Compound, Space group, Case, Method, Remark, Result
Al, P63/mmc, dilute Mn solute, ML-DFT-r2SCAN, -, solution energy referenced to the solute's elemental chemical potential -0.52 eV
SrSO4, Pnma, "N at the O position (NO), in the growth that favours it most", ML-r²SCAN with HSE06 band edges, further charges may be stable, formation energy (E_F = E_g/2) 2.41 eV
Tl2Ag2ZrSe4, C2/m, -, ML-r²SCAN+rVV10, -, m_e* 0.53 m₀
Bi, R-3m, dilute Si solute, ML-r²SCAN+rVV10, -, solution energy referenced to the solute's elemental chemical potential 1.23 eV